Estimates, from a fitted model

For each compound: ML-estimated band-gap energy [eV]; ML-estimated dielectric constant; ML-estimated optical dielectric constant
Ca2HgP2 [#8]: 1.26 18 9.8
SrLiSb3S6: 1.71 41 8.3
KCaAg2F5: 4.33 10 2.36
CuGa0.78In0.22S2: 2.15 9 6.5
Cu4Se4V: 1.01 10 9.1
Cs2AgBiBr5.5I0.5: 2.21 13 4.77
Sn0.9Ge0.1Se: 0.84 40 16.5
Sm4InSbS9 [Aea2]: 2.14 22 7.2
LaAsSe0.5S0.5: 0.84 20 11.3
Cu2GeSe2.1S0.9: 1.13 14 11.1
BiTmO0.3S2.7: 0.91 62 11.8
KCsSnSe3: 2.20 8.0 4.21
CsHoO2: 4.71 16 3.68
Ru0.96Ir0.04Se2: 0.84 20 15.5
Sm0.4Nd0.6MnO3 [#62]: 1.20 18 5.5
Rb2LiYCl6: 7.24 8 2.73
HfS0.67Se1.33: 1.37 29 8.2
Li2SbPO6: 5.06 9 2.87
Co(BiO3)2: 0.97 20 7.3
Ge0.9Bi6As0.1Se10: 0.49 100 21.5
Na2BaSiS4 [#122]: 4.27 10 4.08
K2Sb4Se7: 1.37 29 8.9
Na0.15K0.85Ag2PS4: 2.91 9 5.3
Ti0.85Zr0.15TeO: 0.34 31 10.4
In2Sm(SbSe4)3: 1.09 33 10.6
Rb2NaYBr6: 5.26 7.2 2.83
O3Tl2Bi2: 1.48 31 8.0
Cs2SnSeBr6: 1.80 10 4.08
InGa(NaTe2)2: 1.38 17 7.7
GaP(TeO4)2: 4.39 13 3.74
La3InZr0.05Ge0.45S7: 2.51 18 6.2
Si0.05Ge0.95O2 [#152]: 5.44 6.3 2.86